Estimated by a model fitted to DFT

crystal & case & functional & charge-neutral pair binding energy [eV] \\
\hline
monoclinic HfO2 & Zr at a Hf site beside a Nb_Hf substitution & ML-predicted HSE06 & 0 \\